A fitted model's guesses.

When the junction between BaTiO3 and SrZr0.75Ti0.25O3 on PbHfO3(001) is calculated with an ML model of a dielectric-dependent hybrid with spin–orbit coupling (remark: this method failed a lab check), the conduction band offset Ec(SrZr0.75Ti0.25O3) − Ec(BaTiO3) is 0.97 eV.
When La3NiAu3 (space group Imm2) is calculated with ML-r²SCAN, the free-carrier plasma frequency is 3.28 eV.
When the interface between CoAl (110) and rutile-structured TiO2 (110) is calculated with ML-r²SCAN+rVV10 (remark: this method failed a lab check), the reversible work per unit area to separate the interface into two free surfaces is 1.44 J m⁻².
When c-BN (001) covered by MgIn is calculated with ML-r²SCAN, the interfacial energy σ is 3.61 J m⁻².
We ran ML-r²SCAN on a dilute Al solute in Ca (space group Im-3m) and found that its heat of solution with respect to the pure elemental solute is 0.03 eV.
We ran ML-r²SCAN with HSE06's shift on non-crystalline Ga0.1Ge0.18As0.07Se0.65 (remark: a learned potential made the glass; this method failed a lab check) and found that its predicted E_Tauc is 1.62 eV.
When K2Y3Tl3Te7 (space group R-3m) is calculated with ML-r²SCAN, the ε_inf is 7.69.
When RbAu4Pb4 (space group P42/nmc) is calculated with ML-HSE06, the predicted band-gap energy is 0.00 eV.